ML estimates for known or invented materials (not first-principles results):

AlPbTlF6 [Imma, no. 74], absolute temperature 300 K by ML-r²SCAN → frequency below which heat is carried (90%) 405 cm-1
ordered GaTe0.25S0.75 [P6_3mc, no. 186], absolute temperature 300 K by ML-r2SCAN+rVV10 → frequency below which heat is carried (90%) 103 cm-1
BaAlBO3Cl2 [P6_3/m, no. 176], absolute temperature 300 K by ML-r²SCAN → frequency below which heat is carried (90%) 375 cm-1
Mg2BaAs2 [P-3m1, no. 164], absolute temperature 300 K by ML-r2SCAN+rVV10 → frequency below which heat is carried (90%) 122 cm-1
CuAl6Mn2O12 [Ibam, no. 72], absolute temperature 300 K by ML-r2SCAN+U → frequency below which heat is carried (90%) 287 cm-1
Ba2Ca2Au2F15 [I-4], at 300 K by ML-r²SCAN → frequency below which heat is carried (90%) 122 cm-1
K2LiAsO4 [C2/c], at 300 K by ML-r²SCAN → frequency below which heat is carried (90%) 240 cm-1
Fe8MnZn3O16 [P-4m2, no. 115], absolute temperature 300 K by ML-r2SCAN+U → frequency below which heat is carried (90%) 151 cm-1
CoAl15Mg7Si7O45 [P2_1/m, no. 11], absolute temperature 300 K by ML-r2SCAN+rVV10 → frequency below which heat is carried (90%) 268 cm-1
FeNa2F5 [C2/c, no. 15], absolute temperature 300 K by ML-r2SCAN+U → frequency below which heat is carried (90%) 284 cm-1
Co3Tl3TiCl11 [P-3m1, no. 164], absolute temperature 300 K by ML-r2SCAN+U+rVV10 → frequency below which heat is carried (90%) 166 cm-1
MgTiSeO6 [P1], at 300 K by ML-r²SCAN → frequency below which heat is carried (90%) 190 cm-1
C20H15Br2NO [P-1, no. 2], absolute temperature 300 K by ML-r²SCAN → frequency below which heat is carried (90%) 117 cm-1
Bi3O2F5 [Pnma, no. 62], absolute temperature 300 K by ML-r²SCAN → frequency below which heat is carried (90%) 235 cm-1
CrGd3SiS7 [P6_3, no. 173], absolute temperature 300 K by ML-r²SCAN → frequency below which heat is carried (90%) 83 cm-1
ordered Ba0.5SrCa0.5Sn [C2, no. 5], absolute temperature 300 K by ML-r²SCAN → frequency below which heat is carried (90%) 82 cm-1
NaCsS [Pnma, no. 62], absolute temperature 300 K by ML-r²SCAN → frequency below which heat is carried (90%) 112 cm-1
InV8Sc3O24 [P-1, no. 2], absolute temperature 300 K by ML-r2SCAN+U → frequency below which heat is carried (90%) 246 cm-1
LiCe4AgOs2O12 [C2/m], at 300 K by ML-r²SCAN → frequency below which heat is carried (90%) 147 cm-1
LiMgPdF5 [Imma], at 300 K by ML-r2SCAN+U → frequency below which heat is carried (90%) 195 cm-1
Ti3NiZnMgO9 [P3, no. 143], absolute temperature 300 K by ML-r2SCAN+U → frequency below which heat is carried (90%) 194 cm-1
BiMgSr2Sb [Cmc2_1, no. 36], absolute temperature 300 K by ML-r2SCAN+rVV10 → frequency below which heat is carried (90%) 81 cm-1
LaSc3S6 [P21/m], at 300 K by ML-r²SCAN → frequency below which heat is carried (90%) 163 cm-1
VZn2O4Cl [Pbcm, no. 57], absolute temperature 300 K by ML-r2SCAN+U → frequency below which heat is carried (90%) 247 cm-1
RbBTe2O8 [C2/c, no. 15], absolute temperature 300 K by ML-r²SCAN → frequency below which heat is carried (90%) 311 cm-1
BeB2ON2 [Cmc2_1, no. 36], absolute temperature 300 K by ML-r²SCAN → frequency below which heat is carried (90%) 465 cm-1
ScY3Se6 [R-3, no. 148], absolute temperature 300 K by ML-r²SCAN → frequency below which heat is carried (90%) 94 cm-1
MoSrBaO5 [C2, no. 5], absolute temperature 300 K by ML-r²SCAN → frequency below which heat is carried (90%) 243 cm-1
W4PtSr9BaO24 [R-3c, no. 167], absolute temperature 300 K by ML-r²SCAN → frequency below which heat is carried (90%) 169 cm-1
Mn5MgS6 [Ccc2, no. 37], absolute temperature 300 K by ML-r²SCAN → frequency below which heat is carried (90%) 90 cm-1
α-Ti4Bi2O11, absolute temperature 300 K by ML-r²SCAN → frequency below which heat is carried (90%) 353 cm-1
Cs2PtAs2 [Cmcm], at 300 K by ML-r2SCAN+rVV10 → frequency below which heat is carried (90%) 80 cm-1